# Estimates from a network trained on simulations

ML-r²SCAN+rVV10 with HSE06 band edges run on Na(110) (Im-3m) contact on LaBr₃(10-11) (P6₃/m) (remark: this method failed a lab check) finished: Schottky barrier to the conduction band = 0.57 eV